Cs9MgPd4I24Cl [Cm, No. 8] was studied in ML-r²SCAN, where its E_f equals -1.1 eV atom⁻¹.
MgInPS [R3m, No. 160] was studied in ML-r2SCAN+rVV10, where its E_f equals -0.9 eV atom⁻¹.
TiO(SO4) [Pnma, No. 62] was studied in ML-r²SCAN, where its E_f equals -2.2 eV atom⁻¹.
Within ML-r²SCAN, Co2ZrTh [I4/mmm, No. 139] is found to have an E_f of -0.2 eV atom⁻¹.
Mn5Mg [C2/c, No. 15] was studied in ML-r²SCAN, where its E_f equals 0.1 eV atom⁻¹.
Within ML-r²SCAN, Hf3Ni6Ag8AuN3 [Pmmn, No. 59] is found to have an E_f of -0.4 eV atom⁻¹.
Fr8Ba2Zn3H6F12 [P-3m1, No. 164] was studied in ML-r²SCAN, where its E_f equals -2.2 eV atom⁻¹.
Co3GaGe3 [C2, No. 5] was studied in ML-r²SCAN, where its E_f equals 0.0 eV atom⁻¹.
Cu2Au5Al [Pbam, No. 55] was studied in ML-r²SCAN, where its E_f equals -0.1 eV atom⁻¹.
Within ML-r2SCAN0, GaMoO4 [P2/c] is found to have an E_f of -2.1 eV atom⁻¹.
Ba2Pd6CuBi [C2/m, No. 12] was studied in ML-r²SCAN, where its E_f equals -0.4 eV atom⁻¹.
Within ML-r²SCAN, NaGaSe [P4332, No. 212] is found to have an E_f of -0.8 eV atom⁻¹.
NaWO [P-3, No. 147] was studied in ML-r²SCAN, where its E_f equals -1.3 eV atom⁻¹.
DyPt2Si [Pnma] was studied in ML-r²SCAN, where its E_f equals -1.3 eV atom⁻¹.
Within ML-r²SCAN, Ga3In2Nb4 [C2/m, No. 12] is found to have an E_f of -0.2 eV atom⁻¹.
Within ML-r²SCAN, LaNb3Mo3Se8 [P21/c, No. 14] is found to have an E_f of -1.0 eV atom⁻¹.